Estimates from a network trained on simulations for real and hypothetical materials (not simulated directly)

| compound | space group | method | current spin polarization [%] |
|---|---|---|---|
| Co3Ag5Ir15W | Pm | ML-r2SCAN | 6 |
| WCrBe14 | P4/mmm | ML-r2SCAN | -17 |
| Y4Ti12Ni6MoPt2 | P-4m2 | ML-r2SCAN | 3 |
| FeNi3Au12 | P4/mmm | ML-r2SCAN | 37 |
| Sc2CoAs | Amm2 | ML-r2SCAN | 18 |
| Ti3Co2Cu | P-6m2 | ML-r2SCAN | 21 |
| Pd2CoSi | Pnma | ML-r2SCAN | 54 |
| Co3Ni3PbC3Se | Pmmn | ML-r2SCAN | 18 |